These calculated values have been blurred a little, so none is exact

When substitutional Mg on the Al sublattice in theta-Al2O3 (C2/m) is calculated with approximate HSE06, the location of ε(+1/0) above the valence band edge is -0.01 eV.
When Zr substituting for Hf next to a Zr_Hf substitution in polar orthorhombic HfO2 is calculated with approximate HSE06, the transition level above valence band (0/-1) is 5.43 eV.
When the Ga-on-Hf substitution as a nearest neighbour of the Ga_Hf substitutional defect in Hf0.5Zr0.5O2 in hafnia's polar orthorhombic form, with Hf and Zr in alternate (001) planes is calculated with approximate HSE06 (remark: some electrons of Ga_Hf–Ga_Hf(-4) may be the host's own), the ε(-2/-4) referenced to the valence band edge is 5.31 eV.